Crystal; Space group; Method; Estimated energy band gap [eV]
cubic KY3In2Se6; P213; ML-HSE06 hybrid DFT; 2.0